Output of a DFT surrogate for known or invented materials (not calculations):

ML-r2SCAN gives trigonal SrNb2ZnGa2 [P-3m1] a highest plasma frequency of 3.62 eV.
ML-r2SCAN gives orthorhombic Sr3Rh4Zn4 [Immm] a highest plasma frequency of 3.43 eV.
ML-r2SCAN predicts that rhombohedral Ti2W5 [R-3m] has a highest plasma frequency of 5.74 eV.
ML-r2SCAN+rVV10 gives Sn3SbTe4 [I4/mmm] a highest plasma frequency of 4.48 eV.
ML-r2SCAN predicts that PrIn6Si [P4/mmm] has a highest plasma frequency of 5.86 eV.
ML-r2SCAN predicts that Hf3Rh4Ga4 [Immm] has a highest plasma frequency of 4.89 eV.
ML-r2SCAN predicts that hexagonal Y3PdGa5 [P-62m] has a highest plasma frequency of 3.00 eV.
ML-r2SCAN predicts that trigonal Sr3NbAg2GeAu4 [P-3m1] has a highest plasma frequency of 3.37 eV.
ML-r2SCAN predicts that orthorhombic YCo2NiPd2 [Amm2] has a highest plasma frequency of 4.06 eV.
ML-r2SCAN predicts that tetragonal Ca2Er2N3 [P4/nbm] has a highest plasma frequency of 1.81 eV.
ML-r2SCAN predicts that Ba3Np2ZrS6 [C2/m] has a highest plasma frequency of 2.56 eV.
ML-r2SCAN gives ScMgGeAs [Cmcm] a highest plasma frequency of 5.22 eV.
ML-r2SCAN gives triclinic ScMgHfRu [P1] a highest plasma frequency of 2.64 eV.
ML-r2SCAN+rVV10 predicts that tetragonal Sc5Co2Bi [P4/mmm] has a highest plasma frequency of 2.16 eV.
ML-r2SCAN gives monoclinic Sr2Mg6Al [C2/m] a highest plasma frequency of 4.29 eV.
ML-r2SCAN predicts that trigonal CaCu22Ni2Sn [P3m1] has a highest plasma frequency of 5.06 eV.
ML-r2SCAN predicts that orthorhombic La3Ir4Au4 [Immm] has a highest plasma frequency of 3.31 eV.
ML-r2SCAN predicts that orthorhombic ScAlZn [Pnma] has a highest plasma frequency of 4.03 eV.
ML-r2SCAN gives tetragonal BaMn3Co8Sn3As2 [P4/mmm] a highest plasma frequency of 3.13 eV.
ML-r2SCAN gives WSiNi2 [Cmcm] a highest plasma frequency of 3.31 eV.
ML-r2SCAN gives Mn2Ni8Pd [I4/mmm] a highest plasma frequency of 5.08 eV.
ML-r2SCAN predicts that rhombohedral Ba3Rh2Pt7 [R-3m] has a highest plasma frequency of 3.43 eV.
ML-r2SCAN gives tetragonal YAsCoGe [I-4m2] a highest plasma frequency of 4.03 eV.
ML-r2SCAN gives ZnLa5Al4 [I4] a highest plasma frequency of 2.71 eV.